1. Pb4MnGa12 [Im-3m]: ML-r²SCAN Drude plasma energy ħΩ_p 5.28 eV
2. amorphous 62.4B₂O₃-29.1TiO₂-8.5Ta₂O₅ (mol%): ML-r²SCAN (remark: a learned potential made the glass) dielectric constant κ (static) 6.82